P63/m Nb3Te4(10-10) on P-6m2 MoC(10-10)
functional: ML-r2SCAN+rVV10
ΔΦ (Nb₃Te₄ relative to MoC): -1.80 eV

NiS(112̄0)/MnBi(101̄0) interface, coincidence cell 2
functional: ML-r2SCAN+rVV10
ΔΦ (NiS relative to MnBi): 1.29 eV

hexagonal La(0001)/Pd₅B₂(100) interface
functional: ML-r2SCAN+rVV10
ΔΦ (La relative to Pd₅B₂): -1.21 eV

P4/mcc TaTe4(100) on P4/mmm TaRu(101)
functional: ML-r2SCAN+rVV10
ΔΦ (TaTe₄ relative to TaRu): 0.06 eV

ZrPtGe(101)/YAg(111) interface
functional: ML-r2SCAN+rVV10
ΔΦ (ZrPtGe relative to YAg): 1.28 eV

Sn(100)/Ta₅N₆(0001) interface
functional: ML-r2SCAN+rVV10
ΔΦ (Sn relative to Ta₅N₆): 0.21 eV

Gd₂BiO₂(001)/Hf₂Si(101) interface
functional: ML-r2SCAN+rVV10
ΔΦ (Gd₂BiO₂ relative to Hf₂Si): 1.01 eV

P21/m Nb2Se3(10-1) on Pm-3m HoRh(100)
functional: ML-r2SCAN+rVV10
ΔΦ (Nb₂Se₃ relative to HoRh): 0.80 eV

P42/mnm IrO2(110) on Pm-3m YB6(111)
functional: ML-r2SCAN+rVV10
ΔΦ (IrO₂ relative to YB₆): 1.83 eV

NiSb₂(101)/YCu₅(0001) interface
functional: ML-r2SCAN+rVV10
ΔΦ (NiSb₂ relative to YCu₅): 0.39 eV

ScAl₃(110)/bcc Tl(100) interface
functional: ML-r2SCAN+rVV10
ΔΦ (ScAl₃ relative to Tl): 0.12 eV

HoTl(100)/Hf(0001) interface, coincidence cell 4
functional: ML-r2SCAN+rVV10
ΔΦ (HoTl relative to Hf): -0.96 eV

HfW₂(111)/CoSi₂(111) interface
functional: ML-r2SCAN+rVV10
ΔΦ (HfW₂ relative to CoSi₂): -0.32 eV

Tm(0001)/CoPt(101) interface
functional: ML-r2SCAN+rVV10
ΔΦ (Tm relative to CoPt): -1.67 eV

ScRh₃(110)/tetragonal MoO₂(100) interface, coincidence cell 2
functional: ML-r2SCAN+rVV10
ΔΦ (ScRh₃ relative to MoO₂): -2.11 eV

Ta(110)/VNi₃(001) interface
functional: ML-r2SCAN+rVV10
ΔΦ (Ta relative to VNi₃): 0.12 eV

Cmcm BaPd(010) on Pnma Pd3B(110)
functional: ML-r2SCAN+rVV10
ΔΦ (BaPd relative to Pd₃B): -2.55 eV

Nb₅Te₄(100)/PdTe(101̄1) interface
functional: ML-r2SCAN+rVV10
ΔΦ (Nb₅Te₄ relative to PdTe): -0.69 eV

NbRh₃(110)/LaPd₃(100) interface
functional: ML-r2SCAN+rVV10
ΔΦ (NbRh₃ relative to LaPd₃): -0.57 eV

Bi₂Ru₂O₇(111)/Y₂C(0001) interface
functional: ML-r2SCAN+rVV10
ΔΦ (Bi₂Ru₂O₇ relative to Y₂C): 0.94 eV

bcc W(111)/CuAl₂(110) interface
functional: ML-r2SCAN+rVV10
ΔΦ (W relative to CuAl₂): -0.23 eV

Al(110)/bcc W(100) interface
functional: ML-r2SCAN+rVV10
ΔΦ (Al relative to W): -0.17 eV

NiSb₂(110)/Cd(0001) interface
functional: ML-r2SCAN+rVV10
ΔΦ (NiSb₂ relative to Cd): 0.84 eV

MgAg(100)/AlTi₄N₃(0001) interface
functional: ML-r2SCAN+rVV10
ΔΦ (MgAg relative to AlTi₄N₃): -0.75 eV